Estimates, from a fitted model

# ML-estimated band gap E_g [eV]; ML-estimated temperature of fusion [K]; ML-estimated average atomic volume [Å³]; ML-estimated formation enthalpy per atom [eV/atom]; ML-estimated bulk modulus B [gigapascals]
CeO₁.₆S₀.₄: 2.6, 2228, 15.72, -3.43, 130
La2Tl2In2Se7: 1.9, 1217, 29.4, -1.23, 32
GdCu₂.₉₅Ag₀.₀₅S₃: 1.7, 1390, 17.69, -1.03, 77
Tl0.1TePb0.9: 0.30, 1085, 33.3, -0.36, 40
Si₃Zn₆P₈: 1.9, 1514, 18.84, -0.41, 90
Cs₃Sb₂Br₁.₉₁I₇.₀₉: 2.1, 871, 44.3, -1.04, 13
Na₅AlSe₄: 3.0, 1159, 25.1, -1.28, 27
Al₀.₅B₀.₅N: 6.1, 1915, 8.38, -1.38, 260
I-4 ZnBi₂Se₄: 0.8, 1037, 27.1, -0.44, 36
Cs₀.₅Rb₀.₅Sn₂Br₅: 3.1, 637, 33.8, -1.16, 14
Zr₀.₉₇Gd₀.₀₃O₂: 5.5, 2679, 11.52, -3.82, 180
C6H13O2N3Se0.9S0.1: 4.2, 423, 9.24, -0.21, 14
Os₃PdS₈: 0.9, 1457, 16.48, -0.45, 130
Na₃Fe₆IO₁₀: 1.7, 1381, 13.69, -1.70, 90
Al2PAs: 2.2, 2114, 21.5, -0.71, 80
LaMn0.92Co0.08AsO: 0.9, 1724, 18.90, -2.11, 74
HoZn9GaO12: 3.2, 1893, 12.18, -2.05, 140
Bi₂SrTe: 0.08, 1089, 34.7, -0.87, 39
Bi₂SP₂O₁₁: 4.1, 1129, 13.07, -1.88, 63
SrGd₄Ti₄O₁₅: 3.9, 2024, 12.03, -3.59, 190
Na₀.₉₅Zn₀.₁₄Ge₁.₈₆Ga₀.₀₅N₃: 3.3, 1471, 12.43, -0.40, 140
Tb₄GaSbS₈.₅₅Se₀.₄₅: 2.1, 1479, 22.0, -1.73, 66
Na2MgS2: 3.9, 1309, 21.5, -1.47, 38
K₁.₉₄Rb₀.₀₆PtC₄I₂N₄: 3.3, 620, 23.1, -0.21, 14
Li₄.₈Cr₀.₂TeO₆: 3.0, 1283, 9.24, -2.01, 80
Fm-3m NaSbTe₀.₂S₁.₈: 1.5, 836, 25.0, -0.71, 26
LiGaTe₁.₉₅S₀.₀₅: 2.1, 945, 28.9, -0.72, 32
Ca0.75Eu0.25B6: 1.0, 2518, 10.27, -0.46, 150
Se₀.₇₆Te₀.₂₄: 1.4, 579, 27.8, -0.01, 17
ZnW0.3S0.7O4: 4.3, 1119, 12.32, -1.76, 68
Cm GdMg4B3O10: 6.3, 1700, 10.21, -3.12, 140
Mn₀.₂₈Zn₀.₇₂ZrN₂: 2.0, 1964, 11.87, -1.25, 190